Please note that all values here are machine-learned estimates of the indicated method's results, not actual calculations or measurements. Some random noise has been added.

Q: What is the surrogate r2SCAN best-site segregation energy for a single Al atom replacing Si at the plane of contact between Zr5Ge3 and Si(110) (remark: an idealized interface)? A: -1.3 eV.
The predicted pair binding energy (neutral charge states, negative if unbound) for a complex of the H interstitial and Bi occupying one S site at nearest-neighbour separation in zinc-blende ZnS, using surrogate HSE06, is about 3.49 eV.
With the surrogate HSE06 functional, the binding energy for a single Zn interstitial and substitutional Te on the Se site on neighbouring sites in ZnSe (F-43m) (remark: all defects neutral) works out to 0.4 eV.
Surrogate HSE06 binding energy (energy released when two neutral defects form a neutral pair) for one Al atom in place of a host Ga atom adjacent to a single Ga vacancy in InGaZnO4: 0.16 eV.
Estimated neutral binding energy (referenced to the two isolated neutral defects, positive if pairing is favoured) for Si substituting for Te and the Fe_Cd substitutional defect on neighbouring sites in zinc-blende CdTe (surrogate HSE06): 1.7 eV.
The segregation energy for the PtGe/Si(111) interface with an interstitial Cu atom (remark: an idealized interface), according to surrogate r2SCAN, is -1.6 eV.
The surrogate HSE06 data give the binding energy (neutral pair relative to its separate neutral parts, positive if bound) for the Na_Si substitutional defect and the W_i defect side by side in hafnon, HfSiO4 as about 9.6 eV.
Next is one S atom in an interstitial position and Br occupying one Ge site on neighbouring sites in SiGe (F-43m), where surrogate HSE06 puts the defect binding energy (pair and separate parts all uncharged, positive means bound) at 2.55 eV.
For an interface between LuSi and SiGe(001) containing one Se atom in place of a host Si atom (remark: an idealized interface), surrogate r2SCAN gives the interfacial segregation energy (energy at the preferred interface site, taking the semiconductor interior as zero) as -1.0 eV.
For reference, the surrogate r2SCAN relaxed separation work for Hf-ended aluminium diboride-type HfB2(0001) coated with Ca(001), with 8.6e14 F atoms per square centimetre at the boundary (remark: not checked against measurements) is 1.3 J/m².
Note on K(110) on rock salt-type TiC(110) with a sheet density of 9.3e14 O atoms per cm² where the two meet (remark: this method has passed no lab check, and failed one on pairs that react): interfacial work of separation with surrogate r2SCAN+rVV10 is 2.1 J/m2.
The surrogate r2SCAN data give the segregation energy (final minus initial energy as the dopant leaves the semiconductor interior for the best interface site) for one N atom in an interstitial position at the SiGe(110) face beneath a layer of YB12 (remark: an idealized interface) as about -2.7 eV.
Surrogate r2SCAN+rVV10 | a film of Cr(110) on α-MoB-type WB(112) with C at 13.0 atoms per nm² at the interface (remark: this method has passed no lab check, and failed one on pairs that react) | interfacial work of separation (both surfaces relaxed, impurity retained by the one that binds it more strongly) | 1.9 J/m2
The dopant segregation energy that surrogate r2SCAN assigns to amorphous SiO1.22N0.52 on Si(001) with the Al_Si substitutional defect at the interface (remark: an idealized interface; a learned potential made the glass) is -0.88 eV.
Modelling interstitial Ru held at a vacancy decorated with two Sb on adjacent substitutional sites in silicon with surrogate HSE06, one finds that the neutral-interstitial binding energy is 2.80 eV.
The relaxed work of separation (cost per unit area of detaching the film, with the impurity on the more favourable face) for Ru(0001) on Zr-ended orthorhombic perovskite-type CaZrO3(010) with Al at a coverage of 1/4 ML trapped beneath the film (remark: this method failed a lab check: a work of adhesion's change between two substrates), according to surrogate r2SCAN+rVV10, is 2.5 J/m².
The binding energy (energy released when two neutral defects form a neutral pair) obtained with surrogate HSE06 for substitutional Ta on the Be site paired with the O vacancy at nearest-neighbour distance in wurtzite BeO is 0.5 eV.
For an extra vanadium atom between lattice sites at the boundary between Ge(001) and a film of Yb3Si5 (AlB2 type with ordered vacancies) (remark: an idealized interface), we find the surrogate r2SCAN interfacial segregation energy to be -1.5 eV.
